{"formula": "C7H12Cl3CuNO", "sg": "P-1", "xc": "ML-r2SCAN+rVV10", "hole mass [m₀]": 12.4}